Estimates from a network trained on simulations:

Crystal	Functional	Remark	Result
ZnxCd1−xS (x = 0.875)/In0.0625Ga0.9375As0.75P0.25 heterojunction, (001) orientation, at the in-plane lattice constant of In0.8125Ga0.1875P	ML-HSE06 + spin-orbit coupling	this method failed a lab check	conduction band offset (In0.0625Ga0.9375As0.75P0.25 relative to Zn0.875Cd0.125S) -0.17 eV
AlAs1−xPx (x = 0.6875)/InSb heterojunction, (001) orientation, at the in-plane lattice constant of In0.0625Ga0.9375P	ML-HSE06 + spin-orbit coupling	this method failed a lab check	conduction band offset (InSb relative to AlAs0.3125P0.6875) -0.29 eV